Estimated by a model fitted to DFT

## P63/mmc Re(0001) on P-3m1 Ge2As2Te5(0001)
estimated r2SCAN+rVV10 results
remark: this method failed a lab check: work of separation
work of separation: 1.79 J/m²

## Fd-3m LaRu2(100) on Fddd RuAl2(001)
estimated r2SCAN+rVV10 results
remark: this method failed a lab check: work of separation
work of separation: 3.02 J/m²